Rough figures, taken from calculations and perturbed at random.

Evaluating the work of separation W_sep for hexagonal BaAgSb (10-10)/trigonal BiPO4 (10-10) with approximate r²SCAN+rVV10 gives about 0.9 J/m2.
The entry for Cl migration by the vacancy mechanism in MoS2 (P63/mmc, bulk 2H, on S's site, paired with a vacancy of S, charge +1) (remark: In r2SCAN, at the highest saddle, a mostly empty level lies below the host's valence edge, so the defect may not quite hold this charge there) records the approximate DFT-r2SCAN maximum E_saddle among steps that move the dopant as 2.64 eV.
We consider a film of cubic Cu (111) on hexagonal BN (0001) (remark: this method failed a lab check: a barrier's change between two metals on one substrate), for which the approximate r²SCAN+rVV10 with HSE06 band edges Schottky barrier to the valence band is about 2.8 eV.
For tetragonal Pt2Si (101)/cubic CdF2 (110) (remark: this method failed a lab check: work of separation), the approximate r²SCAN+rVV10 work of separation W_sep is about 0.8 J/m2.
At the approximate DFT-r2SCAN level, the (-2/-3) CTL above the VBM for the complex formed by C replacing O and Ti replacing Hf (CO–TiHf) in monoclinic hafnium oxide (P2_1/c) (remark: some electrons of C_O–Ti_Hf(-3) may be the host's own) is about 4.3 eV.
System: the complex formed by P replacing Si and an interstitial N atom (P_Si–N_i) in 4H-silicon carbide (P6_3mc); functional: approximate DFT-HSE06; (+2/+1) CTL above the VBM: about 0.57 eV.
For the complex formed by Mg replacing Si and Sc replacing Si (MgSi–ScSi) in 4H-silicon carbide (P6_3mc), we find the approximate DFT-r2SCAN complex binding energy (energy released on pairing) for (Mg_Si-Sc_Si)• formed from Mg_Si• + Sc_Si× to be about 0.15 eV.
Density functional theory with approximate DFT-HSE06 puts the metastable (+1/0) CTL below the CBM for the complex formed by O replacing C and O replacing C (OC–OC) in 4H-silicon carbide at about 0.7 eV.
This section concerns the complex formed by N replacing P and Sn replacing In (NP–SnIn) in ZB indium phosphide, whose complex binding energy (energy released on pairing) for neutral defects in approximate DFT-HSE06 is about 0.12 eV.
The approximate DFT-r2SCAN 3D migration energy Em (upper bound) for Si_i migration in tin dioxide (SnO2) (P4_2/mnm, rutile, +4 charge state) (remark: In r2SCAN a form with the displaced host atom further from the guest, or the host further rearranged, lies up to 0.2 eV below the lowest compact form) is 2.6 eV.
Note that the approximate DFT-HSE06 complex binding energy (energy released on pairing) for neutral defects for Al on Sc's site next to Mg on Sc's site in cubic Sc2O3 (Ia-3) is about 0.7 eV.
Method: approximate DFT-r2SCAN; property: E_rel (lowest found at r = 4.67 Å, q = -2, zero at the nearest pair); structure: the complex formed by N replacing O and N replacing O (NO–NO) in C-type yttrium oxide; value: -0.20 eV.
Question: For the complex formed by Zn replacing Cu and Zn replacing Cu (ZnCu–ZnCu) in cuprite (cuprous oxide) (remark: the host may rearrange around Zn_Cu–Zn_Cu(-1)), what is the (0/-1) CTL below the CBM in approximate DFT-HSE06? Answer: 0.39 eV.
Modelling Ti on Hf's site next to interstitial N in monoclinic HfO2 (P21/c) (remark: Ti_Hf–N_i(-3) can rearrange into a lower defect; Ti_Hf–N_i can rearrange into a lower defect) with approximate DFT-HSE06, one finds that the (-1/-3) CTL below the CBM is about 2.31 eV.
For the ErS/ZnO (000-1) interface (remark: this method failed its lab check; 4f levels left out), the Schottky barrier to the valence band at the approximate r²SCAN with HSE06 band edges level of theory is about 2.48 eV.
